ML-HSE06 + spin-orbit coupling predicts that the junction between CdMgSe (Cd content 31.25%) and InAlAs (In content 50%) on a (110) InP substrate (remark: this method failed a lab check) has an electron barrier from the first layer into the second of -0.1 eV.
ML-r2SCAN+U predicts that a (10-10)-oriented surface of Sr2VO3 in P-3m1 has a surface energy of 1.3 J/m².
ML-r2SCAN+rVV10 gives Fm-3m TaC(100) on P63/mmc ScAl3C3(10-10) (remark: this method failed a lab check) a work of separation of 1.5 J/m².
ML-DFT-r2SCAN predicts that a neutral bismuth vacancy defect in Ga8BiSb7 in F-43m (Bi-rich growth conditions) has a defect formation energy of 2.3 eV.
ML-r2SCAN+rVV10 with HSE06 band edges predicts that Ba3V2O8(0001)/MgF2(110) has a valence offset (film less substrate) of 5.2 eV.
ML-DFT-r2SCAN predicts that RhSbO4 in P21/c (at a temperature of 300 K) has an isotopically pure lattice thermal conductivity of 32 W/(m K).
ML-r2SCAN with HSE06's shift gives glassy silicon boron barium oxynitride (Si0.64B0.3Ba0.06O1.029N0.507) (remark: a learned potential made the glass; this method failed a lab check) an estimated Tauc gap of 5.3 eV.
ML-r2SCAN+rVV10 predicts that Ra2SmInSe5 in Cmc21 has a static permittivity of 13.